{"formula": "MgAg3Pd2", "sg": "Cmmm", "xc": "ML-DFT-r2SCAN", "bulk modulus [GPa]": 115}
{"formula": "amorphous Si65Al29Ge6 oxide", "xc": "ML-r2SCAN with HSE06's shift", "remark": "a learned potential made the glass; this method failed a lab check", "predicted Tauc gap [eV]": 5.92}
{"formula": "Cu2WTe2Se2", "sg": "Fmm2", "case": "neutral vacancy on the Se sublattice, Se-rich", "xc": "ML-DFT-r2SCAN", "formation energy [eV]": 3.34}
{"formula": "ZrRhPdMg", "sg": "P-3m1", "xc": "ML-DFT-r2SCAN", "plasma frequency [eV]": 4.46}
{"formula": "Ag(111) on V-ended SrVO3(001) (cubic perovskite structure)", "xc": "ML-r2SCAN+rVV10", "remark": "this method failed a lab check", "work of separation [J/m²]": 0.93}
{"formula": "junction between In0.25Al0.75As0.6875Sb0.3125 and In0.625Al0.375As0.4375P0.5625, strained to InP (001)", "xc": "ML-HSE06 + SOC", "remark": "this method failed a lab check", "hole barrier from the first layer into the second [eV]": 0.40}
{"formula": "P6/mmm YB2(10-11) on Cmcm AgCuS(010)", "xc": "ML-r2SCAN+rVV10", "remark": "this method failed a lab check", "work of separation [J/m²]": 2.05}
{"formula": "CuBrTlSe3", "sg": "Cmcm", "xc": "ML-DFT-r2SCAN", "formation energy [eV/atom]": -0.24}